{"compound": "Er₂Co(SO₄)₂(TeO₃)₂", "space_group": "P-1", "system": "(0 1 0)-oriented surface, from the bulk band edges", "method": "ML-r2SCAN+U", "remark": "4f levels left out", "IP [eV]": 6.9}
{"compound": "Mg₃B₂N₄", "space_group": "I-4", "system": "(1 0 1)-oriented surface, from the bulk band edges", "method": "ML-HSE06", "IP [eV]": 4.8}
{"compound": "Si2(CN2)N2", "space_group": "Pba2", "system": "(100) surface, from the bulk band edges", "method": "ML-r²SCAN", "IP [eV]": 7.2}
{"compound": "MgAlGe₃PSe₅", "space_group": "R3m", "system": "(11-20)-oriented surface, from the bulk band edges", "method": "ML-r²SCAN", "IP [eV]": 5.2}
{"compound": "CuFeO₂", "space_group": "R-3m", "system": "(01-15)-oriented surface, from the bulk band edges", "method": "ML-r2SCAN+U", "IP [eV]": 5.0}
{"compound": "Ca₅Zn₂SnAs₅P", "space_group": "F222", "system": "(1 5 0)-oriented surface, from the bulk band edges", "method": "ML-HSE06", "IP [eV]": 4.0}
{"compound": "fluor-topaz (Al₂SiO₄F₂)", "system": "(0 1 0)-oriented surface, from the bulk band edges", "method": "ML-r²SCAN", "IP [eV]": 10.2}
{"compound": "AlInO₃", "space_group": "P6₃cm", "system": "(10-10)-oriented surface, from the bulk band edges", "method": "ML-HSE06", "IP [eV]": 6.9}
{"compound": "Ca₃MoO₆", "space_group": "P2₁/c", "system": "(1 1 0)-oriented surface, from the bulk band edges", "method": "ML-HSE06", "IP [eV]": 7.0}
{"compound": "SnSb₂O₇", "space_group": "Pnma", "system": "(0 0 1)-oriented surface, from the bulk band edges", "method": "ML-r²SCAN", "IP [eV]": 8.3}
{"compound": "CaYAlO₄", "space_group": "Pnma", "system": "(3 0 1)-oriented surface, from the bulk band edges", "method": "ML-HSE06", "IP [eV]": 7.1}
{"compound": "BaLa₂Cu₄TeO₁₀", "space_group": "P-1", "system": "(1 1 1)-oriented surface, from the bulk band edges", "method": "ML-HSE06", "IP [eV]": 5.5}
{"compound": "Cd₃Te₂S", "space_group": "P3m1", "system": "(01-12)-oriented surface, from the bulk band edges", "method": "ML-HSE06", "IP [eV]": 5.6}
{"compound": "Rb2TlNpO6", "space_group": "I4/mmm", "system": "(101) surface, from the bulk band edges", "method": "ML-HSE06", "IP [eV]": 5.9}
{"compound": "BaTa₂O₆", "space_group": "C2/m", "system": "(0 1 0)-oriented surface, from the bulk band edges", "method": "ML-r²SCAN", "IP [eV]": 6.7}
{"compound": "CaAl₂Ti₂O₈", "space_group": "P-3", "system": "(0001)-oriented surface, from the bulk band edges", "method": "ML-HSE06", "IP [eV]": 6.7}
{"compound": "La₂SiO₅", "space_group": "P2₁/c", "system": "(0 1 0)-oriented surface, from the bulk band edges", "method": "ML-r²SCAN", "IP [eV]": 6.3}
{"compound": "InAlN₂", "space_group": "P3m1", "system": "(11-20)-oriented surface, from the bulk band edges", "method": "ML-HSE06", "IP [eV]": 5.7}
{"compound": "CsNpSbO₆", "space_group": "R3m", "system": "(11-20)-oriented surface, from the bulk band edges", "method": "ML-r²SCAN", "IP [eV]": 6.5}
{"compound": "BaPd₂O₃", "space_group": "Immm", "system": "(0 1 0)-oriented surface, from the bulk band edges", "method": "ML-HSE06", "IP [eV]": 5.1}
{"compound": "NaLaSi₃W₄O₂₀", "space_group": "Cc", "system": "(0 1 0)-oriented surface, from the bulk band edges", "method": "ML-HSE06", "IP [eV]": 9.1}
{"compound": "Sr(N3)Br", "space_group": "P21/m", "system": "(001) surface, from the bulk band edges", "method": "ML-r²SCAN", "IP [eV]": 6.7}
{"compound": "HfGeO₄", "space_group": "Cmmm", "system": "(1 0 0)-oriented surface, from the bulk band edges", "method": "ML-HSE06", "IP [eV]": 8.8}
{"compound": "Ba₂SnF₈", "space_group": "C2/m", "system": "(2 0 -1)-oriented surface, from the bulk band edges", "method": "ML-HSE06", "IP [eV]": 10.0}
{"compound": "RaW₂O₆", "space_group": "C2/m", "system": "(0 0 1)-oriented surface, from the bulk band edges", "method": "ML-HSE06", "IP [eV]": 2.4}
{"compound": "CdIn₄Te₄As₂", "space_group": "Pmn2₁", "system": "(1 1 0)-oriented surface, from the bulk band edges", "method": "ML-r2SCAN+rVV10", "IP [eV]": 5.2}
{"compound": "YRhNpO6", "space_group": "P-31c", "system": "(0001) surface, from the bulk band edges", "method": "ML-r²SCAN", "IP [eV]": 6.6}
{"compound": "ZrTi₃O₈", "space_group": "C222", "system": "(0 1 0)-oriented surface, from the bulk band edges", "method": "ML-HSE06", "IP [eV]": 8.3}
{"compound": "Cu₂N₂O₇", "space_group": "C2/m", "system": "(0 0 1)-oriented surface, from the bulk band edges", "method": "ML-HSE06", "IP [eV]": 8.6}
{"compound": "Sr₃PoF₁₀", "space_group": "R3m", "system": "(10-14)-oriented surface, from the bulk band edges", "method": "ML-r²SCAN", "IP [eV]": 7.4}
{"compound": "In₂Ac₂AsP₃", "space_group": "C2", "system": "(1 0 1)-oriented surface, from the bulk band edges", "method": "ML-HSE06", "IP [eV]": 4.4}
{"compound": "K₃Rb₂P₃Cl₂₄", "space_group": "P-4m2", "system": "(1 1 2)-oriented surface, from the bulk band edges", "method": "ML-r2SCAN+rVV10", "IP [eV]": 6.8}